Estimates, from a fitted model

For each compound: ML-estimated nanoindentation hardness [GPa]; ML-estimated Debye temperature θ_D [K]
Ba3CuTa2O9 9.8 366
Ta0.91V0.09C 33.5 598
LaNiB4 18.7 626
Pt2.048Au1.3Sn0.5216Bi0.1304 3.37 187
Si0.914Sn0.086 8.4 515
tetragonal Ni2As (P4/nmm) 3.22 301
Ta0.97Re0.03 1.96 263
monoclinic Ba3Li2V2Br4O7 (C2/m) 2.18 236